Surrogate-model predictions for possibly hypothetical materials:

Calculations on Y2MgRh3Ge4 (P-4m2, no. 115) with ML-DFT-r2SCAN yield a longitudinal sound velocity vL of 4.83 km s⁻¹.

Calculations on Au3Ca12Y (P4/mmm, no. 123) with ML-DFT-r2SCAN yield a longitudinal sound velocity vL of 3.47 km s⁻¹.